# Surrogate-model predictions

| crystal | space group | functional | resistivity at 300 K [μΩ cm] |
|---|---|---|---|
| BaYSi4 | Pbam | ML-r²SCAN | 61 |
| Hf5ZrN4 | C2/m | ML-r²SCAN | 55 |
| Fe4CoB3 | Cmcm | ML-PBEsol | 26 |
| Zr2Te3NF | P1 | ML-PBEsol | 62 |
| Zn2In6Pt | Cmcm | ML-PBEsol | 18 |
| CoPd3Si8 | Pm-3m | ML-r²SCAN | 16 |
| YMn2PN | Cmcm | ML-r²SCAN | 76 |
| TbMgSi3 | Ibam | ML-r²SCAN | 29 |
| In2AlGe2 | R3m | ML-r²SCAN | 23 |
| HfNb2C3 | P-3m1 | ML-PBEsol | 22 |
| La4AgZn | P4/mmm | ML-r²SCAN | 73 |
| Cu3InTl4 | I-42m | ML-PBEsol | 24 |
| Cr3CoN | Cmcm | ML-PBEsol | 116 |
| Zr2GaC MAX phase | - | ML-PBEsol+SOC | 23 |
| Sc3Al2Si3Ir4Au | P4/mmm | ML-PBEsol | 34 |
| Gd2IrCu | P2_1/m | ML-r²SCAN | 34 |